Machine-learning estimates for real and hypothetical materials (not first-principles results).

- AgSnBrF₂ (space group Fdd2, No. 43): ML-DFT-HSE06 predicted least direct gap with spin-orbit coupling 3.7 eV
- TiTa₂O₆ (titanium tantalum oxide) (space group P-1, No. 2), at 300 kelvin: ML-DFT-r2SCAN median lifetime (heat carriers) 13 ps